{"compound": "intermetallic Ru5Ni", "space_group": "P4/mmm", "method": "ML-r2SCAN meta-GGA", "formation enthalpy [eV per atom]": 0.10}
{"compound": "iridium aluminum silicide (IrAlSi)", "space_group": "Amm2", "method": "ML-r2SCAN meta-GGA", "formation enthalpy [eV per atom]": -0.67}
{"compound": "In16Si7SnBi8", "space_group": "I4/mmm", "method": "ML-r2SCAN+rVV10", "formation enthalpy [eV per atom]": 0.12}
{"compound": "magnesium titanium nitride (MgTi3N4)", "space_group": "R-3m", "method": "ML-r2SCAN meta-GGA", "formation enthalpy [eV per atom]": -1.75}